A fitted model's guesses (not simulated directly):

| Compound | Space group | Case | Functional | Remark | Result |
|---|---|---|---|---|---|
| YCa | C2/m | (111) surface | ML-r²SCAN+rVV10 | - | E_surf 0.81 J m⁻² |
| Ag2CdSiTe4 | No. 1 | - | ML-r²SCAN and r²SCAN+rVV10 | - | static relative permittivity 11.3 |
| ZrCrSi2 | Pbam | - | ML-r²SCAN | - | bulk elastic modulus 136 GPa |
| amorphous Co65Al10P25 (at.%) | - | - | ML-r²SCAN | a learned potential made the glass; the modulus is about 15% above a fully relaxed glass's | modulus of elasticity in tension 174 GPa |